Surrogate-model predictions

estimated HSE06 predicts that W on the Zr sublattice immediately neighbouring a single Ta atom replacing Zr in monoclinic ZrO2 (P21/c) (remark: shallow levels aren't counted) has a +2/+1 thermodynamic level (from VBM) of 3.34 eV. ML-predicted HSE06 predicts that a nearest-neighbor pair of an extra, interstitial oxygen atom and indium on the gallium site in wurtzite GaN (P63mc) (remark: shallow levels aren't counted) has a +1/0 thermodynamic level (from VBM) of 0.38 eV. ML-predicted HSE06 predicts that the Mg_Hf-V_Hf pair in Hf0.5Zr0.5O2 in hafnia's polar orthorhombic form, with Hf and Zr in alternate (001) planes (remark: shallow levels aren't counted) has a ε(-1/-2) referenced to the valence band edge of 1.54 eV. ML-estimated HSE06 gives the nearest-neighbour configuration of the Si vacancy and the Be-on-Si substitution in hafnon, HfSiO4 (remark: shallow levels aren't counted) a thermodynamic charge transition level (+2/+1) from the valence band of 0.06 eV. estimated HSE06 predicts that the Be_i-Co_i complex in hexagonal La2O3 (remark: shallow levels aren't counted) has a (+1/0) level measured from the valence band maximum of 4.11 eV. ML-HSE06 gives a P_O substitution paired with an extra, interstitial hydrogen atom in antiferrodistortive SrTiO3 (remark: shallow levels aren't counted) a (+8/+6) level measured from the valence band maximum of 0.99 eV. ML-estimated DFT-HSE06 gives C on O's site next to interstitial vanadium (V, which isn't a vacancy) in HfO2 (Pca21) (remark: shallow levels aren't counted) a transition level (8+/7+) above Ev of 1.94 eV. ML-estimated HSE06 predicts that a nickel interstitial beside hafnium replacing a zinc atom in wurtzite ZnO (remark: shallow levels aren't counted) has an energy of the +3/+2 transition above the valence band top of 1.13 eV. surrogate HSE06 predicts that a complex of interstitial H and one Fe atom in place of a host Ge atom at nearest-neighbour separation in SiGe, ordered as zinc blende (the real alloy is random) (remark: shallow levels aren't counted) has a ε(0/-1) referenced to the valence band edge of 0.56 eV. ML-predicted HSE06 gives Na occupying one Ga site immediately neighbouring the In_Ga substitutional defect in zinc-blende GaAs (F-43m) (remark: shallow levels aren't counted) a transition level above valence band (0/-1) of 0.15 eV. ML-predicted HSE06 gives the 1NN complex of the Mn-on-Al substitution with Zn occupying one Al site in wurtzite AlN (remark: shallow levels aren't counted) a 0/-1 level, VBM-referenced of 1.85 eV. ML-predicted HSE06 gives the complex formed by a substitutional Bi atom and vanadium in an interstitial position in Si (remark: shallow levels aren't counted) a trap level E_t − E_v (2+/+) of 0.57 eV. ML-predicted HSE06 gives the N_O-Na_In complex in c-In2O3 (remark: shallow levels aren't counted) a ε(+3/+2) above the valence band maximum of 1.33 eV. ML-HSE06 predicts that the first-neighbour pair formed by the Nb-on-Sn substitution and the Lu-on-Sn substitution in rutile SnO2 (remark: shallow levels aren't counted) has a +1/0 ionization level above the VBM of 0.35 eV. estimated HSE06 gives O on the Be sublattice as a nearest neighbour of the S_O substitutional defect in wurtzite BeO (P63mc) (remark: shallow levels aren't counted) a transition level above valence band (-1/-2) of 5.97 eV. estimated HSE06 predicts that the Zn_Ti-C_i pair in rutile TiO2 (remark: shallow levels aren't counted) has a -2/-3 thermodynamic level (from VBM) of 3.15 eV. estimated HSE06 gives vanadium in an interstitial position paired with hydrogen in an interstitial position in α-SnO (remark: shallow levels aren't counted) a (2+/+) level relative to the valence band maximum of 0.59 eV. ML-HSE06 gives Sr in place of one Si atom beside I in place of one O atom in orthorhombic Si2N2O (remark: shallow levels aren't counted) a +2/+1 level, VBM-referenced of 0.58 eV. ML-predicted HSE06 predicts that a complex of K substituting for Si and O in place of one C atom in 3C-SiC (remark: shallow levels aren't counted) has a +1/0 level, VBM-referenced of 0.68 eV. surrogate HSE06 gives S on the Sb site paired with Te at a Sb site in zinc-blende GaSb (remark: shallow levels aren't counted) a thermodynamic +2/0 level above the valence band of 0.49 eV. estimated HSE06 gives the C-on-Ca substitution as a nearest neighbour of Zr on the Ca sublattice in cubic CaF2 (remark: shallow levels aren't counted) a -2/-3 ionization level above the VBM of 8.12 eV. estimated HSE06 predicts that Li at a site normally held by B and one In atom in place of a host B atom on neighbouring sites in cubic BN (remark: shallow levels aren't counted) has a (+1/0) level measured from the valence band maximum of 0.37 eV. surrogate HSE06 predicts that S at a site normally held by As adjacent to Si on the Al sublattice in zinc-blende AlAs (remark: shallow levels aren't counted) has a thermodynamic +2/+1 level above the valence band of 1.6 eV. ML-predicted HSE06 predicts that a nearest-neighbor pair of Ge substituting for Ga and As on the O site in β-Ga2O3 (C2/m) (remark: shallow levels aren't counted) has a transition level above valence band (+2/+1) of 1.9 eV. ML-HSE06 predicts that a Sb atom occupying a La site beside C replacing an Al atom in rhombohedral LaAlO3 (R-3c) (remark: shallow levels aren't counted) has a transition level above valence band (+4/+3) of 0.13 eV. surrogate HSE06 predicts that the In_Zn-Lu_Zn pair in ZnTe (F-43m) (remark: shallow levels aren't counted) has an energy of the +2/0 transition above the valence band top of 1.87 eV. ML-estimated HSE06 gives Ni substituting for Mo with the Si-on-Mo substitution as its nearest neighbour in bulk 2H-MoS2 (remark: shallow levels aren't counted) a (-1/-2) level measured from the valence band maximum of 0.73 eV. ML-predicted HSE06 gives a nearest-neighbor pair of sulfur on the oxygen site and a fluorine atom occupying an oxygen site in quartz-type GeO2 (remark: shallow levels aren't counted) a transition level for +1/-1 relative to the VBM of 4.16 eV. surrogate HSE06 gives the 1NN complex of Ga substituting for W with the N-on-S substitution in bulk 2H-WS2 (remark: shallow levels aren't counted) a -1/-2 level relative to the VBM of 0.69 eV. surrogate HSE06 gives a complex of substitutional B on the In sublattice and O on the P site in zinc-blende InP (remark: shallow levels aren't counted) a E(0/-1) − E_VBM of 1.29 eV. ML-HSE06 predicts that a complex of substitutional Ge on the Sc site and the Sc_O substitutional defect at nearest-neighbour separation in cubic Sc2O3 (Ia-3) (remark: shallow levels aren't counted) has a ε(+6/+4) referenced to the valence band edge of 1.56 eV. surrogate HSE06 predicts that a single C atom replacing Al as a nearest neighbour of the C interstitial in α-Al2O3 (remark: shallow levels aren't counted) has a transition level above valence band (-3/-5) of 7.42 eV.